# ML estimates for real and hypothetical materials (not calculations)

Within ML-r2SCAN+rVV10, the (0001) surface of TlPS2 [R-3m] is found to have an ionisation energy of 4.67 eV.
Sb₂MnO₄ [P4/ncc] was studied in ML-r2SCAN+U, where its estimated electronic band gap equals 1.87 eV.
Within ML-r2SCAN+rVV10, the (110) surface of Sc5SbTe5 [C2/m] is found to have a work function φ of 3.92 eV.
A (0001) slab of MgAl₂C₂ (magnesium aluminum carbide) [P-3m1] was studied in ML-r²SCAN, where its E_surf equals 1.40 J/m^2.
A (110) slab of Co₂₁I₂B₆ [Fm-3m] was studied in ML-r²SCAN, where its E_surf equals 1.81 J/m^2.
the MgLa/ZnO (000-1) metal-semiconductor junction was studied in ML-r2SCAN with HSE06 band edges (remark: this method failed a lab check), where its n-SBH equals -0.16 eV.
amorphous InGeSe (atomic ratio In:Ge:Se = 18:55:27) was studied in ML-r²SCAN (remark: a learned potential made the glass), where its static relative permittivity ε_r equals 26.1.
Within ML-r2SCAN+rVV10 with HSE06 band edges, the HfO₂ (101) (tetragonal zirconia structure)/Zn (0001) interface is found to have an n-SBH of 1.95 eV.
BaSr₂CaMo₂N₇ [Pmn2₁] was studied in ML-r²SCAN, where its static relative permittivity equals 14.9.
Mg14Ta2CdB2N [P1] was studied in ML-r²SCAN, where its B_0 equals 58 GPa.
Within ML-r²SCAN, Pt2GaZn4 [I4/mmm] is found to have a B_0 of 138 GPa.
Within ML-r²SCAN, Mg₃Al₃As₃Br₃O₁₁ [P-1] is found to have a m_h* of 6.3 mₑ.
Within ML-r2SCAN with HSE06 band edges, N substituting for S in stannite Cu₂HgSnS₄ (Δμ at the growth limit of lowest defect ΔH_f) (remark: further charges may be stable) is found to have an E_form (E_F at midgap) of 3.33 eV.
the C2/m Al₂O₃ (100)/Pn-3m Cu₂O (110) interface was studied in ML-r2SCAN+rVV10 with HSE06 band edges, where its barrier height for holes going from Al₂O₃ to Cu₂O equals -2.90 eV.
the P2₁2₁2₁ BaSiO₃ (001)/P-1 HfZrO₄ (110) [baddeleyite (110)] interface was studied in ML-r2SCAN+rVV10 with HSE06 band edges, where its barrier height for holes going from BaSiO₃ to HfZrO₄ equals -0.95 eV.
Within ML-r²SCAN, SrNiGe (strontium nickel germanide) [P2₁3] is found to have an estimated electronic band gap of 0.00 eV.
monolayer MoTe2 on ZrSiSe was studied in ML-r2SCAN+rVV10, where its work per unit area to rigidly separate the interface equals 0.31 J/m^2.
A (11-20) slab of TaIn₅Ga₂AgRu₃ [P-62m] was studied in ML-r²SCAN, where its work function φ equals 4.23 eV.
the SrGe/GaAs (001) metal-semiconductor junction was studied in ML-r²SCAN, where its interfacial energy equals -0.40 J/m^2.
Within ML-r2SCAN+rVV10 with HSE06 band edges, monolayer WSSe (S side down) on Mg(0001) (remark: this method failed a lab check) is found to have an n-SBH of 0.34 eV.
Within ML-r2SCAN+rVV10 with HSE06 band edges, Pm-3m KMgF3(100) on P63/mmc MoTe2(0001) is found to have a barrier height for holes going from KMgF₃ to MoTe₂ of -4.05 eV.
Ni₅Ge₄O₁₃ [C2] was studied in ML-r2SCAN+U, where its ΔH_f equals -1.59 eV atom⁻¹.
A (11-26) slab of RaSrNCl [R3] was studied in ML-r2SCAN+rVV10, where its ionisation energy equals 2.27 eV.
Within ML-r²SCAN, K3Al3Cu2Ni4O12 [P21212] is found to have a ΔH_f of -1.90 eV atom⁻¹.